These notes report only estimates from a machine-learned model of what the named methods would give, not calculations or measurements. Some random noise has been added.

The ML-estimated r2SCAN number for the energy of segregation (dopant at the optimal interface site minus dopant in the semiconductor) of the C interstitial at the interface that Si(100) forms with PdGa (remark: an idealized interface) is -2.0 eV.
Modelling Ir(001)/Y2O3(110) (bixbyite structure) with 11.4 atoms/nm² of H between film and substrate (remark: this method failed a lab check: a work of adhesion's change between two substrates) with ML-estimated r2SCAN+rVV10, one finds that the work of separation (relaxed, with the impurity staying on whichever surface gives the lower energy) is 1.1 J/m^2.
What does ML-estimated r2SCAN+rVV10 give for the work of separation after relaxation of CuZn(110) in contact with Ni2Si(210) (Co2Si structure) across an interface containing 8.1 atoms of H per square nanometre (remark: this method has passed no lab check, and failed one on pairs that react)? about 2.1 J/m^2.
The ML-estimated r2SCAN functional places the segregation energy (energy change on moving the dopant from inside the semiconductor to its most stable interface site) for a single Ta interstitial sitting between the Hf3Ge2 film and the Si(100) surface (remark: an idealized interface) at about -2.37 eV.
System: an interface between NiGe and Ge(100) containing a substitutional Zn atom (remark: an idealized interface); functional: ML-estimated r2SCAN; minimum segregation energy (interface minus semiconductor interior, at the most favourable site): -0.8 eV.
The ML-estimated HSE06 data give the binding energy (positive if they attract) (between neutral defects) for the Co interstitial complexed with the Al interstitial in CuAu-I ordered GaInAs2 (P-4m2, ordered alloy phase) as about 1.23 eV.
